ML-r²SCAN + SOC predicts that Fr8ReTc3F24 (francium rhenium technetium fluoride) (R3m) has a conduction-band spin-splitting constant α of 0.0599 eV Å.
ML-r2SCAN meta-GGA predicts that Sr3LaY6Mg9Ag6 (P-6m2) has a product of resistivity and electron mean free path along the least favourable axis of 39.2 ×10⁻¹⁶ Ω m².
ML-r2SCAN meta-GGA gives LaCuSrO2 (lanthanum copper strontium oxide) (P4/nmm) a density of states at the Fermi energy of 0.134 per eV per atom.
ML-r2SCAN meta-GGA gives Nb4Rh3 intermetallic (P6/mmm) a formation energy with SOC of -0.37 eV atom⁻¹.
ML-r²SCAN+rVV10 shifted to the HSE06 gap gives Ca2InCl5 (calcium indium chloride) (P21/c) a limiting efficiency of a 0.5-micrometre-thick solar cell based on the direct absorption spectrum of 0.0 %.
ML-r2SCAN meta-GGA predicts that La2Mg14Ga3 intermetallic (R-3m) has an optical reflectivity R at 650 nm of 73.1 %.
ML-GGA-PBEsol gives Li2BHf2H4 (R-3m) a mean atomic volume of 9.58 Å3/atom.
ML-r2SCAN meta-GGA predicts that Cs2Ta4CuS9 (cesium tantalum copper sulfide) (I-42m) has an unscreened free-electron (Drude) plasma energy of 1.77 eV.
ML-r2SCAN meta-GGA gives Ni3MgO4 (nickel magnesium oxide) (I-42m) a polaron-renormalised hole mass of 3.44 m_e.
ML-r2SCAN meta-GGA predicts that Mn2Ga6Se (manganese gallium selenide) (R-3m) has a net spin moment of 0.001 μ_B/atom.
ML-r2SCAN meta-GGA predicts that Hf6Y2SrBSb3P4 (P2/m) has an absorptive part of the interband relative permittivity at 1.5 eV of 13.1.
ML-r²SCAN+rVV10 predicts that S2Se (R3m) has an estimated band gap with SOC of 1.41 eV.
ML-r2SCAN meta-GGA gives TiP2O7 (Cm) (at 300 kelvin) a phonon thermal conductivity for a grain size of 100 nm of 2.96 W/(m K).
ML-r2SCAN meta-GGA predicts that Eu2Mg6Al4Au11 intermetallic (Cmmm) has an imaginary part of the dielectric constant at a wavelength of 633 nm of 14.6.
ML-r2SCAN meta-GGA predicts that Co5Ga3Hf10Y12Sb4 (Immm) has an absorptive part of the interband relative permittivity at 0.75 eV of 34.1.
ML-r²SCAN+U+rVV10 gives W2CI8 (P-1) a phonon free energy at 100 K of 15.6 meV/atom.
ML-r²SCANh predicts that Sr2CuRuO6 (P63/mmc) has a maximum magnetic moment on an individual atom of 1.31 μ_B.
ML-r2SCAN meta-GGA gives ordered Hf0.5Zr0.5YS (P4/nmm) a VLT (10 nm film) of 36.4 %.
ML-r2SCAN meta-GGA gives Os2GaSi2 (osmium gallium silicide) (P-4c2) a magnitude of the spin polarization at the Fermi level of 36.9 %.
ML-r2SCAN meta-GGA gives Ca7TiSbAs24P7 (C2/m) a phonon free energy at 298 K of -22 meV/atom.
ML-r2SCAN meta-GGA predicts that MgCrRh4In2 intermetallic (P4/mmm) has a max. atomic-sphere spin moment ms of 3.08 μ_B.
ML-r²SCAN with HSE06 band edges predicts that interstitial O in In6MoO12 (indium molybdenum oxide) (R-3) (under the most favorable growth conditions for the defect) (remark: further charges may be stable) has a ΔEf(q = 0) with the Fermi energy at the VBM of 2.75 eV.
ML-r2SCAN meta-GGA predicts that AgHfS2 (silver hafnium sulfide) (Fd-3m) has a Young's modulus of elasticity of 65 GPa.
ML-r2SCAN meta-GGA predicts that BaAg5As2 (barium silver arsenide) (Immm) has a volume-normalised absorption cross-section of a small spherical particle in water over 400–700 nm of 14.5 μm²/μm³.